Surrogate-model predictions

According to estimated DFT-HSE06, a vacancy of Al next to interstitial Cr in wurtzite AlN in P63mc has a pair binding energy (positive if bound) for neutral defects of 6.94 eV. According to ML-DFT-HSE06, P on Al's site next to interstitial Ni in θ-Al2O3 in C2/m (remark: shallow levels aren't counted) has an ε(2+/0) − E_v of 4.1 eV. At the surrogate DFT-HSE06 level, the titanium–iron complex (Ti_Ga–Fe_i) in β-Ga2O3 (remark: shallow levels aren't counted) shows an ε(1+/0) − E_v of 3.86 eV. According to ML-predicted DFT-HSE06, the nitrogen–titanium complex (N_As–Ti_Ga) in cubic GaAs has a pair binding energy (positive if bound) for N_As[0] + Ti_Ga[0] + e⁻ → (N_As-Ti_Ga)[1-] of 0.34 eV. At the ML-predicted DFT-r2SCAN level, migration of the iron interstitial in tetragonal ZrO2 (neutral charge state) shows a migration barrier of 1.49 eV. At the ML-predicted DFT-HSE06 level, the sulfur–fluorine complex (S_O–F_i) in rutile TiO2 shows a pair binding energy (positive if bound) for neutral defects of 0.77 eV. At the surrogate DFT-HSE06 level, the fluorine–antimony complex (F_C–Sb_Si) in 4H-SiC in P63mc, #186 shows a pair binding energy (positive if bound) for F_C[1+] + Sb_Si[1+] → (F_C-Sb_Si)[2+] of 0.9 eV. According to surrogate DFT-HSE06, the vacancy–fluorine complex (V_N–F_i) in wurtzite GaN has a pair binding energy (positive if bound) for neutral defects of 4.13 eV. According to ML-DFT-HSE06, the hydrogen–oxygen complex (H_i–O_i) in zinc-blende GaP (remark: shallow levels aren't counted) has an ε(1+/1-) − E_v of 1.4 eV. According to ML-DFT-HSE06, the sodium–oxygen complex (Na_Hf–O_i) in ordered Hf0.5Zr0.5O2 in Pc, #7 (long-range-ordered alloy) has a pair binding energy (positive if bound) for Na_Hf[3-] + O_i[0] → (Na_Hf-O_i)[3-] of 0.73 eV. According to surrogate DFT-r2SCAN, migration of the rhenium interstitial in zinc-blende BN (1+ charge state) has a migration barrier of 2.25 eV. According to estimated DFT-HSE06, Ti on In's site next to a vacancy of In in zinc-blende InP in F-43m has a pair binding energy (positive if bound) for E_F at the VBM of 0.18 eV. According to ML-DFT-HSE06, In on W's site next to a vacancy of S in 2H-WS2 in P63/mmc has a pair binding energy (positive if bound) for E_F at midgap of 0.55 eV. According to ML-predicted DFT-HSE06, the sodium–silicon complex (Na_Sr–Si_Sr) in tetragonal SrTiO3 in I4/mcm, #140 (remark: shallow levels aren't counted) has an ε(1+/1-) − E_v of 3.07 eV. At the estimated DFT-HSE06 level, the phosphorus–rhenium complex (P_Ga–Re_In) in CuAu-I ordered In0.5Ga0.5As (long-range-ordered alloy) (remark: shallow levels aren't counted) shows an ε(2+/1+) − E_v of 0.45 eV. At the ML-estimated DFT-HSE06 level, the vacancy–chromium complex (V_O–Cr_i) in A-type La2O3 shows a pair binding energy (positive if bound) for V_O[1+] + Cr_i[1+] → (V_O-Cr_i)[2+] of 0.63 eV. According to ML-estimated DFT-HSE06, the arsenic–fluorine complex (As_O–F_i) in m-HfO2 has a pair binding energy (positive if bound) for As_O[3+] + F_i[1-] → (As_O-F_i)[2+] of 2.28 eV. At the ML-predicted DFT-HSE06 level, the beryllium–tellurium complex (Be_Ge–Te_Ge) in α-Ge shows a pair binding energy (positive if bound) for Be_Ge[2-] + Te_Ge[2+] → (Be_Ge-Te_Ge)[0] of 1.35 eV. At the estimated DFT-HSE06 level, the sodium–sodium complex (Na_Mo–Na_Mo) in 2H-MoS2 shows a pair binding energy (positive if bound) for E_F at the CBM of -1.05 eV. According to estimated DFT-r2SCAN, La migration by the vacancy mechanism in MgO in Fm-3m (rock-salt, on Mg's site, paired with a vacancy of Mg, charge -1) has a migration barrier of 2.87 eV. According to estimated DFT-HSE06, the lithium–iron complex (Li_Zn–Fe_i) in InGaZnO4 in P2/m, #10 (long-range-ordered alloy) has a pair binding energy (positive if bound) for neutral defects of 3.04 eV. According to ML-DFT-HSE06, Fe on Ge's site next to N on Ge's site in zinc-blende SiGe in F-43m (an ordered alloy) (remark: shallow levels aren't counted) has an ε(0/1-) − E_v of 0.71 eV. At the estimated DFT-HSE06 level, As migration by the interstitial mechanism in SiO2 in P3221 (α-quartz, charge +3) shows a migration barrier of 0.59 eV. According to ML-estimated DFT-HSE06, migration of the indium interstitial in bulk 2H-WSe2 (1+ charge state) has a migration barrier of 1.5 eV. According to ML-estimated DFT-HSE06, the lanthanum–vacancy complex (La_Zn–V_Se) in zinc-blende ZnSe (remark: shallow levels aren't counted) has an ε(1+/1-) − E_v of 1.9 eV. According to estimated DFT-HSE06, the carbon–carbon complex (C_Zn–C_i) in wurtzite ZnO in P63mc, #186 (remark: shallow levels aren't counted) has an ε(4+/2+) − E_v of 0.36 eV. At the ML-predicted DFT-HSE06 level, niobium at the calcium position paired with vanadium at an interstitial site in CaF2 in Fm-3m, #225 (remark: shallow levels aren't counted) shows an E_c − ε(2-/3-) of 0.04 eV. At the ML-predicted DFT-HSE06 level, Al on Sn's site next to Cd on Sn's site in rutile SnO2 in P42/mnm shows a pair binding energy (positive if bound) for Al_Sn[1-] + Cd_Sn[2-] → (Al_Sn-Cd_Sn)[3-] of -0.67 eV. According to ML-predicted DFT-HSE06, the iron–nitrogen complex (Fe_In–N_i) in cubic In2O3 has a pair binding energy (positive if bound) for Fe_In[0] + N_i[1-] → (Fe_In-N_i)[1-] of 0.51 eV. According to ML-estimated DFT-HSE06, Na on Zn's site next to Zn on Te's site in ZnTe in F-43m has a pair binding energy (positive if bound) for Na_Zn[1-] + Zn_Te[2+] → (Na_Zn-Zn_Te)[1+] of 1.09 eV. At the ML-DFT-HSE06 level, the molybdenum–vacancy complex (Mo_Zr–V_Si) in zircon (ZrSiO4) (remark: shallow levels aren't counted) shows an ε(2+/1+) − E_v of 0.95 eV. At the ML-predicted DFT-HSE06 level, the arsenic–carbon complex (As_Si–C_Si) in β-Si3N4 shows a pair binding energy (positive if bound) for As_Si[3-] + C_Si[2-] → (As_Si-C_Si)[5-] of -0.23 eV.